# Neural-network predictions for materials that may not exist (not calculations)

sodium bismuth sulfide (R-3m)
functional: ML-r2SCAN+rVV10
effective hole mass parallel to the ab plane: 1.08 m₀

Rb<sub>4</sub>AgF<sub>5</sub> (I4)
functional: ML-r²SCAN
effective hole mass parallel to the ab plane: 29.6 m₀

RbSrPaS4 (I4mm)
functional: ML-r2SCAN+rVV10
effective hole mass parallel to the ab plane: 1.14 m₀

neodymium sulfate (R-3c)
functional: ML-r²SCAN
effective hole mass parallel to the ab plane: 10.8 m₀

CsB<sub>2</sub>CoO<sub>2</sub> (I4/mmm)
functional: ML-r²SCAN
effective hole mass parallel to the ab plane: 1.11 m₀

Rb<sub>4</sub>HgAs<sub>2</sub> (R-3m)
functional: ML-r2SCAN+rVV10
effective hole mass parallel to the ab plane: 2.58 m₀

Li8PoO6 (R-3)
functional: ML-r²SCAN
effective hole mass parallel to the ab plane: 3.4 m₀

Rb<sub>2</sub>Ba(CO<sub>3</sub>)<sub>2</sub> (R-3m)
functional: ML-r²SCAN
effective hole mass parallel to the ab plane: 1.88 m₀

Ag2GaAlO4 (P-3m1)
functional: ML-r²SCAN
effective hole mass parallel to the ab plane: 1.58 m₀

ZnAlGeTe<sub>4</sub> (I-4)
functional: ML-r2SCAN+rVV10
effective hole mass parallel to the ab plane: 1.01 m₀

Cr3SF7 (P3m1)
functional: ML-r2SCAN+U+rVV10
effective hole mass parallel to the ab plane: 10.1 m₀

rubidium hexafluorotitanate (P-3m1)
functional: ML-r²SCAN
effective hole mass parallel to the ab plane: 17.5 m₀

NaCa<sub>2</sub>NSe (P4/mmm)
functional: ML-r²SCAN
effective hole mass parallel to the ab plane: 0.75 m₀

Ruddlesden-Popper K<sub>3</sub>Cu<sub>2</sub>F<sub>7</sub>
functional: ML-r²SCAN
effective hole mass parallel to the ab plane: 1.67 m₀

GeIn₂UCl₆ (R3)
functional: ML-r2SCAN+rVV10
effective hole mass parallel to the ab plane: 4.4 m₀

SrCu<sub>2</sub>F<sub>6</sub> (P-31m)
functional: ML-r2SCAN+U
effective hole mass parallel to the ab plane: 20.7 m₀